* Pb2Ta2O7 (Cmmm): ML-r²SCAN+rVV10 CBM effective mass 0.61 m_0
* Cs₂MnGeCl₆ (P1, triclinic): ML-r²SCAN+rVV10 CBM effective mass 1.19 m_0
* RhAsS (P2₁3, cubic), carriers: electrons: ML-HSE06 with spin-orbit coupling where it matters, over all directions CBM effective mass 1.37 m_0
* Cs₂SiSe₄ (C2/m, monoclinic): ML-r²SCAN+rVV10 CBM effective mass 1.38 m_0
* Na₂MgThSe₄ (C2, monoclinic): ML-r²SCAN, without spin-orbit coupling, over all directions CBM effective mass 0.92 m_0
* KCuTe (P6₃/mmc, hexagonal): ML-r²SCAN+rVV10 CBM effective mass 0.159 m_0
* CsFe3V2O10 (R3): ML-r²SCAN+U CBM effective mass 10.6 m_0
* IrRhPbI₂Br₇ (P1̄, triclinic): ML-r²SCAN+rVV10 CBM effective mass 3.5 m_0
* BiTa₃O₉ (P2₁/m, monoclinic): ML-r²SCAN CBM effective mass 1.28 m_0
* Sr₄V₂Pb₄O₁₃ (C2/m, monoclinic): ML-r²SCAN+rVV10 CBM effective mass 1.50 m_0
* CaMg₃Te₄ (R3̄m, rhombohedral): ML-r²SCAN+rVV10 CBM effective mass 0.38 m_0
* BaFe₂GeSe₆ (P4/mbm, tetragonal): ML-r²SCAN+rVV10 CBM effective mass 2.9 m_0
* KErMnCoCu3S6 (P21/m): ML-r²SCAN CBM effective mass 3.6 m_0
* KBaSnNbO₆ (P2₁/c, monoclinic): ML-r²SCAN CBM effective mass 1.42 m_0
* K₃NaGe₂Te₆ (C2/m, monoclinic): ML-r²SCAN+rVV10 CBM effective mass 0.56 m_0
* Ac₄In₄S₉O₃ (Pmmm, orthorhombic): ML-r²SCAN+rVV10 CBM effective mass 0.30 m_0
* Ca2MnSnCl8 (P2/m): ML-r²SCAN+U+rVV10 CBM effective mass 1.55 m_0
* Bi(IO₃)(SeO₄) (P2₁/c, monoclinic): ML-r²SCAN+rVV10 CBM effective mass 1.48 m_0
* SnCdO₂ (I4̄2d, tetragonal): ML-r²SCAN+rVV10 CBM effective mass 0.59 m_0
* SrSm2Te4 (I422): ML-r²SCAN+rVV10 CBM effective mass 0.40 m_0
* Cs₃PtIn₃O₈ (R3̄m, rhombohedral): ML-r²SCAN CBM effective mass 0.63 m_0
* KCeP₄O₁₂ (P2₁/c, monoclinic): ML-r²SCAN+U CBM effective mass 48 m_0
* Ca2CdSe3 (Cc): ML-r²SCAN+rVV10 CBM effective mass 0.31 m_0
* Na42MgZn2Si12 (P-1): ML-r²SCAN CBM effective mass 0.232 m_0